Neural-network predictions for known or invented materials

1. amorphous B0.79Sr0.21O1.395: ML-r2SCAN+rVV10 (remark: a learned potential made the glass) mass density 2.8 g/cm3
2. CaSn2Cl6·5H2O [C2/c]: ML-r2SCAN+rVV10 hole eff. mass 6 m₀
3. Pnma SrCaGe(100) on R-3c AlF3(01-12): ML-r2SCAN+rVV10 with HSE06 band edges valence band offset Ev(SrCaGe) − Ev(AlF3) 7.0 eV
4. Ga2Al2MnHfB28 [No. 189]: ML-r²SCAN plasma energy ħω_p 2.5 eV